Estimated by a model fitted to DFT

| Compound | Functional | Remark | Result |
|---|---|---|---|
| Fd-3m NdMg2(111) on Pnma TiB(101) | estimated r²SCAN+rVV10 | - | work per unit area to separate the interface into two free surfaces 3.09 J/m2 |
| CuPd(110) on fluorite-type SrF2(110) | estimated r²SCAN+rVV10 | this method failed a lab check: a work of adhesion's change between two substrates | reversible work per unit area to separate the interface into two free surfaces 0.56 J/m2 |
| ε-Cu15Si4(110)/hexagonal Hf(10-10) | estimated r²SCAN+rVV10 | - | work per unit area to separate the interface into two free surfaces 3.9 J/m2 |
| C49 HfGe2(001)/face-centered cubic Au(111) | estimated r²SCAN+rVV10 | - | work per unit area to separate the interface into two free surfaces 2.18 J/m2 |
| Im-3m Fe(110) on P-3m1 Mg3Sb2(0001) | estimated r²SCAN+rVV10 | this method failed a lab check: work of separation | work per unit area to separate the interface into two free surfaces 1.84 J/m2 |
| tetragonal HgCdTe2(001) [zincblende (100)]/tetragonal PrOI(001) | estimated r²SCAN+rVV10 | - | work per unit area to separate the interface into two free surfaces 0.19 J/m2 |
| pyrite-type PdAs2(100)/orthorhombic ZrGe2(010) | estimated r²SCAN+rVV10 | - | work per unit area to separate the interface into two free surfaces 2.34 J/m2 |
| P63/mmc AlTi4N3(0001) on F-43m BN(110) | estimated r²SCAN+rVV10 | this method failed a lab check: work of separation | work per unit area to separate the interface into two free surfaces 3.99 J/m2 |
| cubic BP(100)/tetragonal Ba2ZrO4(001) | estimated r²SCAN+rVV10 | - | work per unit area to separate the interface into two free surfaces 1.34 J/m2 |
| face-centered cubic Pt(100)/orthorhombic BaPdS2(110) | estimated r²SCAN+rVV10 | this method failed a lab check: work of separation | work per unit area to separate the interface into two free surfaces 1.73 J/m2 |
| cubic Yb(111)/post-perovskite CaPtO3(010) | estimated r²SCAN+rVV10 | this method failed a lab check: work of separation | work per unit area to separate the interface into two free surfaces 5.26 J/m2 |
| monoclinic LuNbO4(110)/cubic perovskite RbCaF3(100) | estimated r²SCAN+rVV10 | - | work per unit area to separate the interface into two free surfaces 1.26 J/m2 |
| orthorhombic Ir2Si(010)/tetragonal MnGa(001) | estimated r²SCAN+rVV10 | - | work per unit area to separate the interface into two free surfaces 4.44 J/m2 |
| CsCl-type TbMg(110)/orthorhombic YSi(010) | estimated r²SCAN+rVV10 | - | work per unit area to separate the interface into two free surfaces 1.52 J/m2 |
| monoclinic PbTi3O7(100)/cubic BaZrO3(110) | estimated r²SCAN+rVV10 | - | work per unit area to separate the interface into two free surfaces 0.71 J/m2 |
| Im-3m Cs(111) on I4/mmm Pa(110) | estimated r²SCAN+rVV10 | - | work per unit area to separate the interface into two free surfaces 0.63 J/m2 |
| orthorhombic perovskite NdRhO3(001)/rhombohedral KHoS2(10-14) | estimated r²SCAN+rVV10 | - | work per unit area to separate the interface into two free surfaces 1.08 J/m2 |
| tetragonal MoSi2(101)/CsCl-type TiRe(110) | estimated r²SCAN+rVV10 | - | work per unit area to separate the interface into two free surfaces 5.02 J/m2 |
| Fm-3m PbTe(100) on Fm-3m CdF2(111) | estimated r²SCAN+rVV10 | - | work per unit area to separate the interface into two free surfaces 0.45 J/m2 |
| Bi(0001) on CeO2(111) (fluorite structure) | estimated r²SCAN+rVV10 | this method failed a lab check: a work of adhesion's change between two substrates | reversible work per unit area to separate the interface into two free surfaces 0.38 J/m2 |
| cubic ThN(100)/hexagonal PdTe(0001) | estimated r²SCAN+rVV10 | - | work per unit area to separate the interface into two free surfaces 2.8 J/m2 |
| zircon-type HfSiO4(110)/tetragonal RbN3(112) | estimated r²SCAN+rVV10 | - | work per unit area to separate the interface into two free surfaces 0.62 J/m2 |
| Rh(001) on rhenium diboride-type ReB2(10−10) | estimated r²SCAN+rVV10 | this method has passed no lab check, and failed one on pairs that react | reversible work per unit area to separate the interface into two free surfaces 5.61 J/m2 |
| orthorhombic ScAlN2(110) [wurtzite (10-10)]/cubic CsPbF3(110) | estimated r²SCAN+rVV10 | - | work per unit area to separate the interface into two free surfaces 1.12 J/m2 |